Estimates from a network trained on simulations for real and hypothetical materials

crystal, space group, method, reflectance at 450 nm [%]
Bi₂Zr₃Mg₈Ca₁₆Se₄, P4̄m2, ML-r2SCAN, 43
TaRu3P2, Pmc21, ML-r2SCAN, 53
VNiBRh, P4/nmm, ML-r2SCAN, 59
NiRh2Pt, Amm2, ML-r2SCAN, 72
Ti₂PdSeCu₂Al₂, P4̄m2, ML-r2SCAN, 40
TiTaVRh, P4mm, ML-r2SCAN, 51
AgNiTi₂Ta₂, P4̄2m, ML-r2SCAN, 55
Zr2Ni3SiAl2, P3m1, ML-r2SCAN, 48
CoFe₂Ga₈Yb₇, Pnma, ML-r2SCAN, 53
ZnGa₄Sr₅, P4/mmm, ML-r2SCAN, 59
Mg3Ni9GeN2, P-3m1, ML-r2SCAN, 41
FeRu4Si3, P4/mmm, ML-r2SCAN, 50
VNb₅Ge₆SbC₃, C222, ML-r2SCAN, 52
Zn₃GaNi₄, P4/mmm, ML-r2SCAN, 39
Pd₉MnCr₂, P4/mmm, ML-r2SCAN, 57
Ga₂Pd₅Hf, Immm, ML-r2SCAN, 54